We used a machine-learned model to estimate what the named method would give for every value below; these are not calculations or measurements. Some random noise has been added.

Note that the ML-estimated HSE06 binding energy (neutral pair relative to its separate neutral parts, positive if bound) for InGaZnO4 containing Sr at a site normally held by In and a single O interstitial as nearest neighbours is about 0.08 eV.
When Sc occupying one C site with an interstitial W atom as its nearest neighbour in C is treated with ML-estimated HSE06, the defect binding energy (pair and separate parts all uncharged, positive means bound) is 6.8 eV.
In ML-estimated HSE06, the neutral binding energy (referenced to the two isolated neutral defects, positive if pairing is favoured) associated with the F-on-O substitution in the first coordination shell of a single Li interstitial in MgO (Fm-3m) is -0.05 eV.
ML-estimated HSE06 puts the binding energy (drop in energy from two distant neutral defects to one neutral pair) for substitutional Ca on the Al site and Ba substituting for Al on neighbouring sites in AlN (P63mc) at 0.6 eV.
The ML-estimated HSE06 prediction for the neutral-pair binding energy (positive when the pair is more stable than its separate neutral parts) of a pair of adjacent defects in rhombohedral LaAlO3 comprising S on the O sublattice and Si at a site normally held by O is 0.86 eV.
When a pair of adjacent defects in zinc-blende InP comprising a vacant In site and one Sn atom in place of a host In atom is treated with ML-estimated HSE06, the complex binding energy (sum of the two neutral formation energies minus that of the neutral pair) is about 0.95 eV.
With ML-estimated HSE06, the defect-pair binding energy for the Sc interstitial and substitutional Sn on the Y site on neighbouring sites in Y2O3 (Ia-3) (remark: all defects neutral) is 1.5 eV.
